Surrogate-model predictions

{"compound": "AlN", "system": "arsenic–gallium complex (As_N–Ga_Al)", "method": "ML-estimated hybrid DFT (HSE06)", "E_b (energy cost of separating the pair) for neutral defects [eV]": 0.14}
{"compound": "α-Al2O3", "space_group": "R-3c", "system": "interstitial Cu next to interstitial O", "method": "ML-predicted hybrid DFT (HSE06)", "E_b (energy cost of separating the pair) for neutral defects [eV]": 4.56}
{"compound": "GaN", "space_group": "P63mc", "system": "Nb migration by the interstitial mechanism, wurtzite, charge +5", "method": "estimated DFT (r2SCAN)", "migration barrier [eV]": 1.86}
{"compound": "rutile SnO2", "space_group": "P42/mnm", "system": "niobium–sulfur complex (Nb_Sn–S_O)", "method": "surrogate hybrid DFT (HSE06)", "E_b (energy cost of separating the pair) for Nb_Sn^• + S_O^•••••• -> (Nb_Sn-S_O)^••••••• [eV]": -0.91}